ML estimates for known or invented materials (not first-principles results)

compound	symmetry	system	theory	remark	result
MgSiAs2(110)/cubic CdS(110) heterojunction	-	-	ML-r²SCAN+rVV10 with HSE06 band edges	-	hole barrier from the film into the substrate 1.22 eV
Ta(110) on CuAlO2(01−12) (delafossite structure)	-	-	ML-r²SCAN+rVV10 with HSE06 band edges	-	electron barrier height 1.77 eV
CsKGeSe2S	C2/m, monoclinic	-	ML-hybrid DFT (HSE06)	-	estimated band gap 2.87 eV
Ni(111) on MoC(10−10) (tungsten carbide structure)	-	-	ML-r²SCAN+rVV10	this method failed a lab check	interfacial work of separation 4.92 J m⁻²
amorphous Al36Zr30Si26Hf8 oxynitride with 9% N	-	-	ML-DFT (r2SCAN)	a learned potential made the glass	total dielectric constant (electronic + ionic) 12.1
RbAlP4O12	C2/m, monoclinic	-	ML-DFT (r2SCAN)	-	estimated band gap 6.32 eV
LiInWGeN4	R3m, rhombohedral	temperature: 300	ML-DFT (r2SCAN)	-	average LTC at 300 K excluding isotope scattering, from r2SCAN Boltzmann transport calculations 38 W/m-K
CsRb4Br5	Immm, orthorhombic	-	ML-r²SCAN+rVV10	-	estimated band gap 4.81 eV
melt-quenched amorphous Sb-S-Se (35 at.% S and 8 at.% Se, balance Sb)	-	-	ML-r²SCAN+rVV10	a learned potential made the glass	dens. 4.94 g/cm^3
melt-quenched amorphous Bi19.8Si17.7Ca4.6O34.8N23.2	-	-	ML-DFT (r2SCAN)	a learned potential made the glass	total dielectric constant (electronic + ionic) 17.3
a-ZrO2 with a crystalline Ta3ZrC4 overlayer	-	-	ML-DFT (r2SCAN)	a learned potential made the glass; this method failed a lab check	effective work function of the metal on the dielectric 3.86 eV
Mg4HgTe5	P63mc	-	ML-r²SCAN+rVV10	-	E_f -0.84 eV per atom
WCa	Pm-3m, cubic	-	ML-r²SCAN+rVV10	-	bulk modulus B 62 GPa
Au(111) on top of Ba3SnO(111)	-	-	ML-r²SCAN+rVV10	this method failed a lab check	interfacial work of separation 2.23 J m⁻²
orthorhombic La2TiO5	-	(101) surface plane, from the bulk band edges	ML-hybrid DFT (HSE06)	-	valence band maximum below the vacuum level 6.48 eV
Ba2InO4	P-1	(010) surface, from the bulk band edges	ML-r²SCAN+rVV10	-	valence band maximum below the vacuum level 3.89 eV